Surrogate-model predictions

Within ML-r²SCAN+rVV10, a tetragonal NbGa₃ (101)/orthorhombic FeP₂ (010) junction (remark: this method failed a lab check: work of separation) is found to have a work of separation per unit area of 3.21 J/m^2.

Within ML-r²SCAN+rVV10, a hexagonal LiNbO₂ (0001)/orthorhombic RbO (011) junction is found to have a work of separation per unit area of 1.06 J/m^2.

a cubic K₂Se (110)/rhombohedral AgScO₂ (0001) junction was studied in ML-r²SCAN+rVV10, where its work of separation per unit area equals 1.4 J/m^2.

Hf (0001) on top of C-ended WC (0001) was studied in ML-r²SCAN+rVV10 (remark: this method has passed no lab check, and failed one on pairs that react), where its interface separation energy equals 8.07 J/m^2.

a cubic Cu (100)/cubic LuRh₂ (111) junction was studied in ML-r²SCAN+rVV10, where its work of separation per unit area equals 3.66 J/m^2.

AgMg(110) on Ti-ended CaTiO3(010) (orthorhombic perovskite structure) was studied in ML-r²SCAN+rVV10 (remark: this method failed a lab check: a work of adhesion's change between two substrates), where its interface separation energy equals 1.24 J/m^2.

an orthorhombic Y₄C₅ (110)/tetragonal Mn₂Au (001) junction was studied in ML-r²SCAN+rVV10, where its work of separation per unit area equals 2.37 J/m^2.

a tetragonal LaOF (100)/trigonal Ge₃N₄ (101̄0) junction was studied in ML-r²SCAN+rVV10, where its work of separation per unit area equals 1.99 J/m^2.

P42/mnm TaO2(100) on Fm-3m RbBr(100) was studied in ML-r²SCAN+rVV10 (remark: this method failed a lab check: work of separation), where its work of separation per unit area equals 0.42 J/m^2.

a cubic FeRh (100)/hexagonal BaAg₅ (0001) junction was studied in ML-r²SCAN+rVV10, where its work of separation per unit area equals 2.49 J/m^2.

Within ML-r²SCAN+rVV10, a cubic LiTl (100)/tetragonal TiAl₃ (101) junction is found to have a work of separation per unit area of 1.89 J/m^2.

an orthorhombic K₂SO₄ (100)/trigonal MgAl₂C₂ (0001) junction was studied in ML-r²SCAN+rVV10, where its work of separation per unit area equals 0.47 J/m^2.

Within ML-r²SCAN+rVV10, Fm-3m Au(100) on R-3m Pt3Te4(0001) is found to have a work of separation per unit area of 1.22 J/m^2.

C2/m NbAs2(001) on Fm-3m Co2FeAl(110) was studied in ML-r²SCAN+rVV10, where its work of separation per unit area equals 3.45 J/m^2.

Within ML-r²SCAN+rVV10, a rhombohedral CaPdF₆ (011̄2)/cubic Rb₂Se (111) junction is found to have a work of separation per unit area of 0.94 J/m^2.

Within ML-r²SCAN+rVV10, an orthorhombic AlTaO₄ (010)/hexagonal MoSe₂ (0001) junction is found to have a work of separation per unit area of 0.37 J/m^2.

a cubic LaRh₂ (110)/monoclinic YTaO₄ (001) junction was studied in ML-r²SCAN+rVV10 (remark: this method failed a lab check: work of separation), where its work of separation per unit area equals 1.49 J/m^2.

Within ML-r²SCAN+rVV10, a tetragonal FeNi (001)/cubic Cu₃Au (111) junction is found to have a work of separation per unit area of 3.12 J/m^2.

Pm-3m RbGeI3(100) on F-43m InAs(100) was studied in ML-r²SCAN+rVV10, where its work of separation per unit area equals 0.79 J/m^2.

Within ML-r²SCAN+rVV10, Fd-3m PrPt2(110) on I41/amd ThCl4(100) (remark: this method failed a lab check: work of separation) is found to have a work of separation per unit area of 0.91 J/m^2.

a hexagonal Cd (0001)/orthorhombic CoGe₂ (111) junction was studied in ML-r²SCAN+rVV10, where its work of separation per unit area equals 1.22 J/m^2.

a trigonal La₂O₃ (0001)/trigonal BaMg₂As₂ (0001) junction was studied in ML-r²SCAN+rVV10, where its work of separation per unit area equals 1.02 J/m^2.

a tetragonal ZrSiS (001)/orthorhombic Sb₂S₃ (100) junction was studied in ML-r²SCAN+rVV10 (remark: this method failed a lab check: work of separation), where its work of separation per unit area equals 0.3 J/m^2.

a hexagonal YbSi₂ (101̄1)/tetragonal HfH₂ (101) junction was studied in ML-r²SCAN+rVV10, where its work of separation per unit area equals 1.79 J/m^2.

a tetragonal CoPt (100)/hexagonal Hf (0001) junction was studied in ML-r²SCAN+rVV10, where its work of separation per unit area equals 5.76 J/m^2.

Within ML-r²SCAN+rVV10, a tetragonal Y₂BiO₂ (101)/cubic Tl₂PtCl₆ (110) junction (remark: this method failed a lab check: work of separation) is found to have a work of separation per unit area of 1.53 J/m^2.

R-3m PdCoO2(01-12) on Pnma LaLuO3(001) was studied in ML-r²SCAN+rVV10 (remark: this method failed a lab check: work of separation), where its work of separation per unit area equals 1.89 J/m^2.

Ta(110) on Hf-ended HfB2(0001) (aluminium diboride structure) was studied in ML-r²SCAN+rVV10 (remark: this method has passed no lab check, and failed one on pairs that react), where its interface separation energy equals 4.96 J/m^2.

a hexagonal PtSb (101̄0)/tetragonal FeNi (101) junction was studied in ML-r²SCAN+rVV10, where its work of separation per unit area equals 2.33 J/m^2.

a hexagonal ZrNi₃ (101̄0)/cubic Co₂FeSi (110) junction was studied in ML-r²SCAN+rVV10, where its work of separation per unit area equals 4.44 J/m^2.

a W (110) [Pm3̄n]/tetragonal Nb₅Ge₃ (110) junction was studied in ML-r²SCAN+rVV10, where its work of separation per unit area equals 5.17 J/m^2.

Within ML-r²SCAN+rVV10, Ibam V6Si5(010) on C2/m Hf2Te(100) is found to have a work of separation per unit area of 2.44 J/m^2.